Machine-learning estimates, not calculations

crystal & symmetry & system & method & migration energy [eV] \\
\hline
SiC & P63mc & Zn hopping via vacancies, 4H, on Si's site, paired with a vacancy of Si, charge +1 & surrogate r2SCAN & 3.92 \\